Machine-learning estimates for possibly hypothetical materials (not first-principles results)

ordered Cs0.5Rb0.5O (P-62m) by ML-r²SCAN → ε_s 8
junction between PbSnO3 and La0.5Bi0.5ScO3 (substrate: BiInO3(001)) by an ML model of a dielectric-dependent hybrid+SOC (remark: this method failed a lab check) → CBO (La0.5Bi0.5ScO3 relative to PbSnO3) 0.8 eV
non-crystalline TiO2-Ga2O3-SiO2 (molar ratio 75.7:13:11.3) by ML-r²SCAN (remark: a learned potential made the glass) → dielectric constant κ (static) 20
a-W63Fe37 by ML-r²SCAN (remark: a learned potential made the glass) → mass per unit volume 15.7 g/cc